Estimated by a model fitted to DFT

## cubic dysprosium dihydride (111) grown on cubic AuZn(110)
surrogate r²SCAN+rVV10 results
ideal work of separation: 2.08 J m-2

## CsCl-type TbZn(110) grown on fcc platinum(100)
surrogate r²SCAN+rVV10 results
ideal work of separation: 4.81 J m-2

## cubic rubidium hydride (110) grown on tetragonal PZT 50/50 (100) [perovskite (110)]
surrogate r²SCAN+rVV10 results
ideal work of separation: 1.03 J m-2

## rhombohedral LaCuO3(11-20) grown on hexagonal titanium(10-11)
surrogate r²SCAN+rVV10 results
ideal work of separation: 8.02 J m-2

## P42/mnm TaO2(101) on R3m ZrCl2(0001)
surrogate r²SCAN+rVV10 results
remark: this method failed a lab check: work of separation
ideal work of separation: 0.4 J m-2

## Fm-3m Ca(111) on P63/mmc Tl(0001)
surrogate r²SCAN+rVV10 results
ideal work of separation: 1.33 J m-2

## tetragonal iron platinum (001) grown on cubic BaMoO3(100)
surrogate r²SCAN+rVV10 results
ideal work of separation: 2.94 J m-2

## tetragonal TiGa3(001) grown on hexagonal LaGa2(10-12)
surrogate r²SCAN+rVV10 results
ideal work of separation: 2.08 J m-2

## tetragonal tin(110) grown on β-TeO3(11-20)
surrogate r²SCAN+rVV10 results
remark: this method failed a lab check: work of separation
ideal work of separation: 2.75 J m-2

## Pm-3m YZn(110) on Fd-3m ZnAl2S4(110)
surrogate r²SCAN+rVV10 results
remark: this method failed a lab check: work of separation
ideal work of separation: 1.72 J m-2

## P63/mmc Mg(0001) on Cmcm CsCuO(110)
surrogate r²SCAN+rVV10 results
remark: this method failed a lab check: work of separation
ideal work of separation: 0.23 J m-2

## rhombohedral Ba3Nb2O8(01-12) grown on orthorhombic lanthanum indate (100)
surrogate r²SCAN+rVV10 results
ideal work of separation: 1.26 J m-2

## cubic barium oxide (100) grown on cubic zirconium oxysulfide (110)
surrogate r²SCAN+rVV10 results
ideal work of separation: 0.98 J m-2

## orthorhombic chrome carbide (001) grown on δ-Ni2Si(101)
surrogate r²SCAN+rVV10 results
ideal work of separation: 4.23 J m-2

## cubic ScNiSb(100) grown on cubic barium stannate (100)
surrogate r²SCAN+rVV10 results
ideal work of separation: 2.19 J m-2

## titanium disilicide (001) (Fddd) grown on trigonal CaZn2P2(0001)
surrogate r²SCAN+rVV10 results
remark: this method failed a lab check: work of separation
ideal work of separation: 1.4 J m-2

## tantalum(110)/tellurium dioxide (101) (paratellurite structure) interface
surrogate r²SCAN+rVV10 results
remark: this method failed a lab check: a work of adhesion's change between two substrates
ideal work of separation: 3.65 J m-2

## Fm-3m Li3Sb(100) on C2/m Zn2V2O7(110)
surrogate r²SCAN+rVV10 results
ideal work of separation: 1.29 J m-2

## hexagonal hafnium(10-10) grown on cubic TbHg(100)
surrogate r²SCAN+rVV10 results
ideal work of separation: 2.89 J m-2

## CuAu(101)/magnesium fluoride (100) (rutile structure) interface
surrogate r²SCAN+rVV10 results
remark: this method failed a lab check: a work of adhesion's change between two substrates
ideal work of separation: 0.39 J m-2

## tetragonal tin(100) grown on tetragonal titanium hydride (112)
surrogate r²SCAN+rVV10 results
ideal work of separation: 1.44 J m-2

## R-3m LiPb(10-11) on I4/mcm Ta2B(001)
surrogate r²SCAN+rVV10 results
ideal work of separation: 2.35 J m-2

## orthorhombic silicon diselenide (110) grown on defect chalcopyrite zinc indium selenide (001)
surrogate r²SCAN+rVV10 results
ideal work of separation: 0.21 J m-2

## ε-Cu15Si4(100) grown on tetragonal CoPt(001)
surrogate r²SCAN+rVV10 results
ideal work of separation: 4.33 J m-2